Learned estimates of DFT results for possibly hypothetical materials (not calculations).

Q: What does ML-DFT-r2SCAN give for a-Al2O3 with a NbZn overlayer (remark: a learned potential made the glass; this method failed a lab check)?
A: The effective work function is 3.92 eV.

Task: estimate the ML-DFT-r2SCAN result for a-HfO2 with a crystalline Nb3TcN4 overlayer (remark: a learned potential made the glass; this method failed a lab check).
Answer: effective work function 3.80 eV

Q: What does ML-DFT-r2SCAN give for a-SiO2 with a W3Ru overlayer (remark: a learned potential made the glass; this method failed a lab check)?
A: The effective work function is 4.24 eV.

Q: What does ML-DFT-r2SCAN give for a-HfO2 with a Nb3Mo overlayer (remark: a learned potential made the glass; this method failed a lab check)?
A: The effective work function is 3.76 eV.